Machine-learning estimates, not calculations

Within ML-estimated r2SCAN+rVV10, Nb<sub>2</sub>C (011) (Pnma) on a MnIr (112) (P4/mmm) substrate is found to have a W<sub>sep</sub> of 3.46 J/m^2. Pd<sub>2</sub>Si (0001) (P-62m) on a La<sub>2</sub>Pd<sub>2</sub>O<sub>5</sub> (100) (P4<sub>2</sub>/m) substrate was studied in ML-estimated r2SCAN+rVV10 (remark: this method failed a lab check: work of separation), where its W<sub>sep</sub> equals 1.56 J/m^2. Within ML-estimated r2SCAN+rVV10, NbB (010) (Cmcm) on an AlN (11-20) (P6<sub>3</sub>mc) substrate (remark: this method failed a lab check: work of separation) is found to have a W<sub>sep</sub> of 2.67 J/m^2. Hf<sub>2</sub>Te (100) (C2/m) on a RuAl (110) (Pm-3m) substrate was studied in ML-estimated r2SCAN+rVV10, where its W<sub>sep</sub> equals 2.76 J/m^2. Within ML-estimated r2SCAN+rVV10, P-43m Cu3NbS4(100) on Fm-3m AgCl(100) is found to have a W<sub>sep</sub> of 0.87 J/m^2. Within ML-estimated r2SCAN+rVV10, NiB (010) (Cmcm) on an InP (100) (F-43m) substrate (remark: this method failed a lab check: work of separation) is found to have a W<sub>sep</sub> of 2.17 J/m^2. Cmcm BaPd(010) on Cmc21 MoP2(010) was studied in ML-estimated r2SCAN+rVV10, where its W<sub>sep</sub> equals 1.43 J/m^2. Within ML-estimated r2SCAN+rVV10, NaCl (001) (rock salt type) with a CoAl (110) overlayer (remark: this method failed a lab check: a work of adhesion's change between two substrates) is found to have a W<sub>sep</sub> of 0.32 J/m^2. LaInO<sub>3</sub> (001) (orthorhombic perovskite type) with a CuAu (101) overlayer was studied in ML-estimated r2SCAN+rVV10 (remark: this method failed a lab check: a work of adhesion's change between two substrates), where its W<sub>sep</sub> equals 1.12 J/m^2. Within ML-estimated r2SCAN+rVV10, Cmcm VB(010) on F-43m ZnTe(110) (remark: this method failed a lab check: work of separation) is found to have a W<sub>sep</sub> of 2.22 J/m^2. LaTe (100) (Fm-3m) on a Ba<sub>3</sub>GeO (010) (Pnma) substrate was studied in ML-estimated r2SCAN+rVV10 (remark: this method failed a lab check: work of separation), where its W<sub>sep</sub> equals 0.64 J/m^2. P42/mnm TaO2(110) on Ibam Ba2ZnBi2(010) was studied in ML-estimated r2SCAN+rVV10 (remark: this method failed a lab check: work of separation), where its W<sub>sep</sub> equals 0.83 J/m^2. Hf (10-11) (P6<sub>3</sub>/mmc) on a ZnIn<sub>2</sub>Se<sub>4</sub> (100) (I-4) substrate was studied in ML-estimated r2SCAN+rVV10 (remark: this method failed a lab check: work of separation), where its W<sub>sep</sub> equals 2.2 J/m^2. Within ML-estimated r2SCAN+rVV10, Ir<sub>2</sub>P (110) (Fm-3m) on a Mg<sub>2</sub>Ge (110) (Fm-3m) substrate (remark: this method failed a lab check: work of separation) is found to have a W<sub>sep</sub> of 2.74 J/m^2. Within ML-estimated r2SCAN+rVV10, Pm-3n V3Sb(110) on P-4m2 AlInP2(100) [zincblende (110)] (remark: this method failed a lab check: work of separation) is found to have a W<sub>sep</sub> of 3.71 J/m^2. Within ML-estimated r2SCAN+rVV10, IrO<sub>2</sub> (101) (P4<sub>2</sub>/mnm) on a CaSb<sub>2</sub>O<sub>6</sub> (10-11) (P-31m) substrate (remark: this method failed a lab check: work of separation) is found to have a W<sub>sep</sub> of 1.62 J/m^2. Within ML-estimated r2SCAN+rVV10, P-43m Cu3VSe4(110) on Fm-3m Li2S(110) is found to have a W<sub>sep</sub> of 0.75 J/m^2. Within ML-estimated r2SCAN+rVV10, CoSn (20-21) (P6/mmm) on a CrB<sub>4</sub> (001) (Pnnm) substrate is found to have a W<sub>sep</sub> of 3.2 J/m^2. TiSi (001) (Pnma) on a Sr<sub>3</sub>GaN<sub>3</sub> (0001) (P6<sub>3</sub>/m) substrate was studied in ML-estimated r2SCAN+rVV10 (remark: this method failed a lab check: work of separation), where its W<sub>sep</sub> equals 2.11 J/m^2. LaMg<sub>2</sub> (100) (Fd-3m) on an Ag (100) (Fm-3m) substrate was studied in ML-estimated r2SCAN+rVV10, where its W<sub>sep</sub> equals 1.85 J/m^2. Pd<sub>4</sub>Se (100) (P-42<sub>1</sub>c) on a CoGe<sub>2</sub> (201) (Cmce) substrate was studied in ML-estimated r2SCAN+rVV10, where its W<sub>sep</sub> equals 3.29 J/m^2. Pm-3m NiAl(111) on Fddd Ag2SeO4(001) was studied in ML-estimated r2SCAN+rVV10 (remark: this method failed a lab check: work of separation), where its W<sub>sep</sub> equals 2.93 J/m^2. Within ML-estimated r2SCAN+rVV10, KMgF<sub>3</sub> (110) (cubic perovskite type) with a Sr (001) overlayer (remark: this method failed a lab check: a work of adhesion's change between two substrates) is found to have a W<sub>sep</sub> of 0.5 J/m^2. Pm-3m CuAu3(110) on P-3m1 PtSe2(0001) was studied in ML-estimated r2SCAN+rVV10, where its W<sub>sep</sub> equals 1.1 J/m^2.